Machine-learning estimates, not calculations

ML-estimated r2SCAN+rVV10 gives TiC(100) covered by Os(10-10) a work of separation of 3.9 J/m².
ML-estimated r2SCAN+rVV10 predicts that V5Si3(110) covered by AuSn(10-10) has a work of separation of 2.7 J/m².
ML-estimated r2SCAN+rVV10 gives a film of Ag(001) on rutile-type SiO2(100) (remark: this method failed a lab check: a work of adhesion's change between two substrates) a work of separation of 0.47 J/m².
ML-estimated r2SCAN+rVV10 predicts that Ibam Ti6Ge5(110) on P63mc GaN(10-10) (remark: this method failed a lab check: work of separation) has a work of separation of 2.19 J/m².
ML-estimated r2SCAN+rVV10 predicts that Tl(0001) on CaTiO3(100) (orthorhombic perovskite structure) (remark: this method failed a lab check: a work of adhesion's change between two substrates) has a work of separation of 0.47 J/m².
ML-estimated r2SCAN+rVV10 gives a film of Pt(001) on Al-ended V2AlC(0001) (remark: this method has passed no lab check, and failed one on pairs that react) a work of separation of 5.44 J/m².
ML-estimated r2SCAN+rVV10 predicts that LaRh(010) covered by Ir2P(100) has a work of separation of 3.83 J/m².
ML-estimated r2SCAN+rVV10 gives ScAlO3(100) covered by TaO2(100) (remark: this method failed a lab check: work of separation) a work of separation of 2.16 J/m².
ML-estimated r2SCAN+rVV10 gives AlN(10-10) covered by CuPN2(110) a work of separation of 1.85 J/m².
ML-estimated r2SCAN+rVV10 gives Sn(101) covered by Ti(0001) a work of separation of 2.9 J/m².
ML-estimated r2SCAN+rVV10 gives NbRh3(110) covered by WC(10-10) a work of separation of 4.91 J/m².
ML-estimated r2SCAN+rVV10 predicts that Fm-3m Ni(111) on Pm-3m AuZn(111) has a work of separation of 3.06 J/m².
ML-estimated r2SCAN+rVV10 gives InP(111)A covered by Zr5Si3(0001) (remark: this method failed a lab check: work of separation) a work of separation of 2.83 J/m².
ML-estimated r2SCAN+rVV10 predicts that Pa-3 PtP2(100) on P-4m2 AlGaAs2(001) [zincblende (100)] has a work of separation of 1.51 J/m².
ML-estimated r2SCAN+rVV10 predicts that a film of Ca(111) on TiB(210) (remark: this method has passed no lab check, and failed one on pairs that react) has a work of separation of 2.13 J/m².
ML-estimated r2SCAN+rVV10 predicts that Pnma Co2Si(100) on P4/mmm K2PtCl4(001) (remark: this method failed a lab check: work of separation) has a work of separation of 1.02 J/m².